Neural-network predictions for known or invented materials (not simulated directly):

AlAs1−xPx (x = 0.6875)/In0.0625Al0.9375As0.5625P0.4375 heterojunction, coherently strained to (001)-oriented GaP by ML-HSE06+SOC (remark: this method failed a lab check) → valence band discontinuity ΔE_v (positive if higher in the first layer) -0.24 eV